Approximate values from a learned model (not calculations).

ML-r2SCAN gives Co₃Cu₂ intermetallic (P4/mbm) an rms electron group velocity at EF of 5.23 ×10⁵ m/s. ML-r2SCAN predicts that NiCo₃Zn₄ intermetallic (P4/mmm) has an rms electron group velocity at EF of 4.32 ×10⁵ m/s. ML-r2SCAN gives Ti9IrRh2N3 (R-3m) an rms electron group velocity at EF of 2.37 ×10⁵ m/s. ML-r2SCAN predicts that BaAuSn₂ intermetallic (C2/c) has an rms electron group velocity at EF of 5.72 ×10⁵ m/s. ML-r2SCAN predicts that MgCrCu₂ intermetallic (P4/mmm) has an rms electron group velocity at EF of 6.46 ×10⁵ m/s. ML-r2SCAN predicts that Ba₁₂Mg₂₈Zr₂Sn₅ intermetallic (Immm) has an rms electron group velocity at EF of 2.54 ×10⁵ m/s. ML-r2SCAN gives MgSc₄Al₅ intermetallic (P4/mmm) an rms electron group velocity at EF of 4.27 ×10⁵ m/s. ML-r2SCAN gives DyRu4B4 (P42/nmc) an rms electron group velocity at EF of 1.90 ×10⁵ m/s. ML-r2SCAN predicts that LaSc₂InBi intermetallic (P4/mmm) has an rms electron group velocity at EF of 3.44 ×10⁵ m/s. ML-r2SCAN predicts that Y₄Sc₄AlSn₅ intermetallic (Cmmm) has an rms electron group velocity at EF of 2.73 ×10⁵ m/s. ML-r2SCAN gives Sc2Ag (C2/m) an rms electron group velocity at EF of 2.56 ×10⁵ m/s. ML-r2SCAN gives protactinium oxide (Pa₅O₉) (P-1) an rms electron group velocity at EF of 1.04 ×10⁵ m/s.